Approximate values: calculated results with some random noise added.

Next is the (Y_{Al}–Ca_{Al}) defect complex in wurtzite AlN (P6_3mc), where approximate HSE06 puts the binding energy (positive if they attract) (Fermi level at the valence band's top) at about 0.26 eV.
Result for vacancy-assisted diffusion of substitutional chromium on titanium sites in hcp Ti, approximate r2SCAN level, solute-vacancy binding energy (positive if they attract): about 0.1 eV.
Property: hole barrier from the lower sheet into the upper; system: 1L-PdSe2/1L-PtSSe (remark: this method failed a lab check: barrier for holes); approximate r2SCAN+rVV10 with HSE06 band edges value: 0.01 eV.
In the approximate r2SCAN+rVV10 with HSE06 band edges description of Mo0.25W0.75Te2 on PtS2, the electron barrier from the lower sheet into the upper is about 0.4 eV.
